Provenance: each value below was estimated by a machine-learned model emulating the named method, and none was calculated or measured. Some random noise has been added.

Based on ML-HSE06, the complex binding energy for neutral defects (positive = bound) for As on B's site next to Nb on B's site in BN (F-43m) is estimated at 0.3 eV.
In ML-HSE06, the pair binding energy (energy released on pairing) for neutral defects associated with Ta on Ga's site next to interstitial Pt in zinc-blende GaSb (F-43m) is 1.5 eV.
For Li on Ga's site next to interstitial Mo in zinc-blende GaP (F-43m), the pairing energy for neutral pair from neutral constituents (energy released on pairing) at the ML-HSE06 level of theory is 3.46 eV.
In the case of an extra F atom between lattice sites at the plane of contact between Mo3Ge and Si(110) (remark: an idealized interface), the segregation energy (dopant energy at the best interface site minus that inside the semiconductor) from ML-r2SCAN is -1.9 eV.
The bulk-to-interface segregation energy for one F atom in an interstitial position at the buried interface of LaPd3-covered Si(001) (remark: an idealized interface), according to ML-r2SCAN, is -2.0 eV.
When La on Hf's site next to Pd on Hf's site in HfO2 (Pca21) is treated with ML-HSE06, the binding energy (neutral defects, energy released on pairing) is 0.96 eV.
Using ML-r2SCAN, we find that the work of separation (relaxed separated slabs minus the joined interface, per unit area, with the impurity on its preferred side) for the Os(0001)/CaF2(111) stack with H impurities at 4.5e14 cm⁻² between the layers (remark: not checked against measurements) is 0.2 J/m².
The entry for the Cu(111)-on-LiF(110) interface carrying 9.0 atoms/nm² of H (remark: this method failed a lab check: a work of adhesion's change between two substrates) records the ML-r2SCAN+rVV10 work of adhesion (energy per area to part the interface into relaxed surfaces, leaving the impurity where the energy is lower) as 0.5 J/m².
With the ML-HSE06 functional, the binding energy (positive if they attract) (between neutral defects) for a Ni–Se defect pair (Ni(i)–Se(O)) in rhombohedral perovskite lanthanum aluminate works out to about 0.3 eV.
Based on ML-r2SCAN, the relaxed adhesion energy (work per area to split the interface, minimized over which surface keeps the impurity) for the In(101)/rock salt-type TaN(110) boundary decorated with C at a dose of 7.3e14 cm^-2 (remark: not checked against measurements) is estimated at 1.77 J/m².
The ML-r2SCAN prediction for the relaxed film-substrate work of separation of a film of Ba(110) on TaN-terminated Ta2N(10-11) with H at an areal density of 7.1 nm^-2 at the interface (remark: not checked against measurements) is about 1.6 J/m².
ML-r2SCAN+rVV10 interfacial work of separation (both surfaces relaxed, impurity retained by the one that binds it more strongly) for a film of Bi(0001) on Mo-terminated SrMoO3(001) with a sheet density of 8.2e14 C atoms per cm² at the interface (remark: this method has passed no lab check, and failed one on pairs that react): about 0.8 J/m².
ML-r2SCAN predicts the relaxed work of separation for a layer of CoAl(110) on a substrate of MgO(001) with B at an areal density of 5.7 nm^-2 sandwiched between them (remark: not checked against measurements) to be 1.4 J/m².
In the ML-r2SCAN description of Be on the Si sublattice sitting between the VIr3 film and the SiGe(110) surface (remark: an idealized interface), the dopant segregation energy (best interface site relative to the semiconductor interior, negative if the interface is preferred) is about -0.8 eV.
This section concerns Sb(0001) on SrF2(111) with C at an areal density of 4.6 nm^-2 where the two meet (remark: this method failed a lab check: a work of adhesion's change between two substrates), whose work of separation in ML-r2SCAN+rVV10 is 0.0 J/m².
With the ML-r2SCAN+rVV10 functional, the impurity-modified work of separation for Y2SiO5(001) covered first with S at 8.3 atoms per nm² and then with Pb(001) (remark: this method failed a lab check: a work of adhesion's change between two substrates) works out to 0.5 J/m².
In ML-r2SCAN, the work of separation after relaxation associated with the Al(001)/HfSi2(111) interface after the addition of 3.9e14 B atoms per square centimetre (remark: not checked against measurements) is about 1.6 J/m².
